Surrogate-model predictions for materials that may not exist.

With ML-r2SCAN, we obtain for Sc6Pd2AlAu (space group R3, no. 146) a largest principal plasma frequency of 1.67 eV.

With ML-r2SCAN, we obtain for LaCu2 (space group C2/m) a largest principal plasma frequency of 4.09 eV.